Crystal & Theory & Dipole potential step across the interface [eV] \\
\hline
hexagonal titanium (10$\bar{1}$0) on a rhombohedral zinc metatitanate (0001) substrate & ML-r2SCAN+rVV10 & 0.46 \\
hexagonal MgMoN$_{2}$ (10$\bar{1}$0) on a monoclinic tantalum oxynitride (11$\bar{1}$) substrate & ML-r2SCAN+rVV10 & -0.83 \\
orthorhombic dimolybdenum carbide (010) on a cubic zinc telluride (110) substrate & ML-r2SCAN+rVV10 & 0.10 \\
trigonal silicon nitride (10$\bar{1}$0) on a rhombohedral potassium lutetium sulfide (10$\bar{1}$4) substrate & ML-r2SCAN+rVV10 & 1.05 \\
tetragonal neodymium oxychloride (001) on a monoclinic indium niobate (110) substrate & ML-r2SCAN+rVV10 & 0.06 \\
tetragonal Ga$_{2}$AsP (001) [zincblende (100)] on a triclinic magnesium pyrovanadate (001) substrate & ML-r2SCAN+rVV10 & 0.50 \\
hexagonal Mo$_{2}$GaC (10$\bar{1}$0) on a trigonal CaMg$_{2}$As$_{2}$ (0001) substrate & ML-r2SCAN+rVV10 & 1.21 \\
R-3m LiCoO2(10-14) on Immm Sr2PdO3(001), fit 2 & ML-r2SCAN+rVV10 & 1.62 \\
tetragonal CoPt (101) on a rhombohedral NaErS$_{2}$ (10$\bar{1}$4) substrate & ML-r2SCAN+rVV10 & 1.54 \\
Fm-3m KH(100) on C2/c Nb2O5(100) & ML-r2SCAN+rVV10 & -2.29 \\
tetragonal lanthanum oxybromide (001) on a cubic cesium fluoride (100) substrate & ML-r2SCAN+rVV10 & 0.10 \\
cubic platinum (111) on a tetragonal zirconium silicate (100) substrate & ML-r2SCAN+rVV10 & 0.54 \\
tetragonal trinickel phosphide (100) on an orthorhombic lead zirconate (100) substrate & ML-r2SCAN+rVV10 & 0.78 \\
cubic barium zirconate (110) on a cubic aluminum antimonide (110) substrate & ML-r2SCAN+rVV10 & -1.61 \\
Im-3m Nb(110) on F-43m InSb(100) & ML-r2SCAN+rVV10 & 0.28 \\
Fm-3m NaCl(100) on Pn-3m Cu2O(110), fit 2 & ML-r2SCAN+rVV10 & -1.00 \\